## Cl2F4IrTl2 (space group C2/m, No. 12)
ML-r2SCAN results
formation energy per atom: -1.57 eV atom⁻¹

## In2CTe (space group I-42d), In vacancy
ML-r2SCAN with HSE06 band edges results
remark: further charges may be stable
acceptor level (0/-) above Ev: 0.60 eV